Estimates, from a fitted model

# ML-estimated lattice thermal conductivity [W/(m K)]; ML-estimated formation enthalpy [eV/atom]; ML-estimated highest Γ-point phonon frequency [cm⁻¹]; ML-estimated Debye temperature [K]; ML-estimated bulk modulus [gigapascals]
Sn7SrP10 2.28 -0.27 339 290 49.6
CoSi0.99Ge0.01 9.8 -0.48 432 620 210
LuPd0.81Co0.19Sb 3.50 -1.03 195 260 100
Ce0.546La0.364Fe4Sb11.97 1.38 -0.23 255 300 88
Bi2HgSe2I3 0.461 -0.35 188 120 23.4
Tl3TaSi3Te13 0.54 -0.25 409 130 20.2
Cu0.01Bi1.88Sb0.12S3 0.84 -0.31 307 190 36.1